Surrogate-model predictions

Within ML-HSE06 hybrid DFT, B on Ge's site next to interstitial vanadium (V, which isn't a vacancy) in alpha-quartz GeO2 [P3121] is found to have an association energy (> 0 is attractive) for neutral pair from neutral constituents of 4.92 eV.